Task: estimate the ML-r2SCAN+rVV10 result for amorphous Si44Al36Y20 oxynitride with 16% N (remark: a learned potential made the glass).
Answer: volumetric mass density 3.35 g/cc

Q: What does ML-r2SCAN+rVV10 with HSE06 band edges give for the P4_2/mnm GeO2(100)/F-43m SiC(110) interface?
A: The valence-band offset (GeO2 minus SiC) is -2.18 eV.